Estimated by a model fitted to DFT

Within ML-HSE06, manganese hopping between interstitial positions in germanium (2+ charge state) is found to have a migration barrier of 0.61 eV.
V_{Ga}-mediated Mo_{Ga} diffusion in β-gallium oxide (2- charge state) was studied in ML-r2SCAN, where its migration barrier equals 2.65 eV.
Within ML-r2SCAN, nitrogen hopping between interstitial positions in monoclinic zirconia (1- charge state) is found to have a migration barrier of 2.01 eV.
Within surrogate r2SCAN, cobalt hopping between interstitial positions in garnet YAG (2+ charge state) is found to have a migration barrier of 0.83 eV.
Within ML-predicted r2SCAN, nitrogen hopping between interstitial positions in wurtzite beryllium oxide (3+ charge state) is found to have a migration barrier of 2.17 eV.
Within ML-estimated r2SCAN, sulfur hopping between interstitial positions in aluminum arsenide (1+ charge state) is found to have a migration barrier of 1.32 eV.
Within ML-r2SCAN, boron hopping between interstitial positions in ordered ferroelectric HZO (1+ charge state) is found to have a migration barrier of 1.2 eV.
P migration by the interstitial mechanism in InGaZnO4 (P2/m) (ordered crystalline, charge +1) was studied in ML-r2SCAN, where its migration barrier equals 1.24 eV.